| Compound | Space group | Method | Remark | Result |
|---|---|---|---|---|
| rhombohedral Bi (01-12) deposited on InSe (0001) (P-6m2) | - | ML-r2SCAN+rVV10 with HSE06 band edges | this method failed a lab check | electron barrier -0.28 eV |
| Rh in the Cu matrix (T = 650 K) | - | ML-r²SCAN | - | free energy of segregation to grain boundaries -0.13 eV |
| La(CH3ON)2(HCO2)3 | C2 | ML-r²SCAN | without LO-TO splitting | top optical phonon 3551 cm-1 |
| Zr3Mn5AlCuSn3(101) surface | P2/m | ML-RPBE | - | adsorption energy of N by RPBE -1.62 eV |